Machine-learning estimates, not calculations

formula	method	remark	ideal work of separation [J m⁻²]
orthorhombic Ta$_{5}$B$_{6}$ (010) on orthorhombic PtO$_{2}$ (010)	ML-r²SCAN+rVV10	this method failed a lab check: work of separation	4.2
orthorhombic CaTiO$_{3}$ (010) on cubic Ge (100)	ML-r²SCAN+rVV10	-	0.9